Estimates for ideal, clean interfaces

[ML-estimated r2SCAN+rVV10] RuO2(101) (rutile type)/Pt3Sn(111) interface (remark: this method has passed no lab check, and failed one on pairs that react): ideal work of separation = 1.73 J/m^2
[ML-estimated r2SCAN+rVV10] ZrRh3(100) [Pm-3m] on a LaCuOS(001) [P4/nmm] substrate (remark: this method failed a lab check: work of separation): ideal work of separation = 2.64 J/m^2
[ML-estimated r2SCAN+rVV10] TiGe2(001) [Fddd] on a CoSi(100) [P213] substrate: ideal work of separation = 2.82 J/m^2
[ML-estimated r2SCAN+rVV10] TiB2(10-11) [P6/mmm] on a Mo(111) [Im-3m] substrate: ideal work of separation = 4 J/m^2
[ML-estimated r2SCAN+rVV10] ZrB2(10-11) [P6/mmm] on a Nb3Si2(111) [P4/mbm] substrate: ideal work of separation = 3.81 J/m^2
[ML-estimated r2SCAN+rVV10] Fm-3m Au(110) on Fm-3m Cu(110): ideal work of separation = 2.82 J/m^2
[ML-estimated r2SCAN+rVV10] Pm-3m NbRh3(110) on P-62m TaN(10-10): ideal work of separation = 4.88 J/m^2
[ML-estimated r2SCAN+rVV10] DyH2(111) [Fm-3m] on a PdGe(111) [Pnma] substrate: ideal work of separation = 2.15 J/m^2
[ML-estimated r2SCAN+rVV10] P-3m1 Ag2BaS2(10-11) on F-43m InP(100): ideal work of separation = 0.9 J/m^2
[ML-estimated r2SCAN+rVV10] CoAl(110) on TaC(110) (rock salt structure) (remark: this method has passed no lab check, and failed one on pairs that react): ideal work of separation = 4.15 J/m^2
[ML-estimated r2SCAN+rVV10] In(001) [I4/mmm] on a TiO2(112) [I41/amd] substrate (remark: this method failed a lab check: work of separation): ideal work of separation = 0.56 J/m^2
[ML-estimated r2SCAN+rVV10] MoTe2(0001) [P63/mmc] on a ZnV2O6(001) [C2/m] substrate: ideal work of separation = 0.23 J/m^2
[ML-estimated r2SCAN+rVV10] Zn(10-10) [P63/mmc] on a ZrNi3(10-11) [P63/mmc] substrate: ideal work of separation = 3.7 J/m^2
[ML-estimated r2SCAN+rVV10] ZrPtGe(001) [Pnma] on a LaNi2(111) [Fd-3m] substrate: ideal work of separation = 2.74 J/m^2
[ML-estimated r2SCAN+rVV10] ZrRu(100) [Pm-3m] on a HfN(100) [Fm-3m] substrate: ideal work of separation = 5.48 J/m^2
[ML-estimated r2SCAN+rVV10] Ti2C(100) [Fd-3m] on a CaHCl(001) [P4/nmm] substrate (remark: this method failed a lab check: work of separation): ideal work of separation = 0.41 J/m^2
[ML-estimated r2SCAN+rVV10] Fe3Si(110) [Fm-3m] on a Zr5Ge3(10-10) [P63/mcm] substrate: ideal work of separation = 3.61 J/m^2
[ML-estimated r2SCAN+rVV10] ScGe(001) [Cmcm] on a BaTe3(100) [P-421m] substrate (remark: this method failed a lab check: work of separation): ideal work of separation = 1.56 J/m^2
[ML-estimated r2SCAN+rVV10] IrO2(100) (rutile type)/NiAl(110) interface (remark: this method has passed no lab check, and failed one on pairs that react): ideal work of separation = 3.32 J/m^2
[ML-estimated r2SCAN+rVV10] InTe(100) [Fm-3m] on a ZnSe2(110) [Pa-3] substrate (remark: this method failed a lab check: work of separation): ideal work of separation = 0.61 J/m^2
[ML-estimated r2SCAN+rVV10] Li(110) [Im-3m] on a V3B2(201) [P4/mbm] substrate: ideal work of separation = 2.17 J/m^2
[ML-estimated r2SCAN+rVV10] Cu3Au(111) [Pm-3m] on a SrMnO3(111) [Pm-3m] substrate (remark: this method failed a lab check: work of separation): ideal work of separation = 1.81 J/m^2
[ML-estimated r2SCAN+rVV10] Sc3InN(110) [Pm-3m] on a ZnTe(100) [F-43m] substrate (remark: this method failed a lab check: work of separation): ideal work of separation = 1.73 J/m^2
[ML-estimated r2SCAN+rVV10] MoC(10−11) (tungsten carbide type)/Co(0001) interface (remark: this method has passed no lab check, and failed one on pairs that react): ideal work of separation = 4.01 J/m^2
[ML-estimated r2SCAN+rVV10] YSi2(10-10) [P6/mmm] on a Pd3Te2(110) [Cmcm] substrate: ideal work of separation = 2.55 J/m^2
[ML-estimated r2SCAN+rVV10] CuAu3(111) [Pm-3m] on a BaZnO2(0001) [P3121] substrate (remark: this method failed a lab check: work of separation): ideal work of separation = 0.93 J/m^2
[ML-estimated r2SCAN+rVV10] CsBr(100) [Pm-3m] on a SrHfO3(010) [Pnma] substrate: ideal work of separation = 0.4 J/m^2
[ML-estimated r2SCAN+rVV10] Imma BaAg2(011) on Cmcm YGe(111): ideal work of separation = 1.14 J/m^2
[ML-estimated r2SCAN+rVV10] PbTe(110) [Fm-3m] on a Li2AgSb(110) [F-43m] substrate: ideal work of separation = 0.98 J/m^2
[ML-estimated r2SCAN+rVV10] Pt(110) [Fm-3m] on a Sr2NI(10-14) [R-3m] substrate (remark: this method failed a lab check: work of separation): ideal work of separation = 2 J/m^2
[ML-estimated r2SCAN+rVV10] ScNi2(111) [Fd-3m] on a RbLaO2(0001) [R-3m] substrate (remark: this method failed a lab check: work of separation): ideal work of separation = 0.49 J/m^2
[ML-estimated r2SCAN+rVV10] GeS(001) [Pnma] on a HfZrO4(001) [P-1] [baddeleyite (001)] substrate: ideal work of separation = 0.6 J/m^2